| Formula | Symmetry | System | Method | Remark | Result |
|---|---|---|---|---|---|
| Gd<sub>3</sub>Si<sub>5</sub>/ZnO(10-10) Schottky junction | - | - | ML-DFT-r2SCAN | - | interfacial energy σ -2.3 J/m^2 |
| CsTbZnS3 | Cmcm | Al on Zn's site, in the growth that favours it most | ML-r²SCAN+rVV10 with HSE06 band edges | further charges may be stable | midgap formation energy -0.2 eV |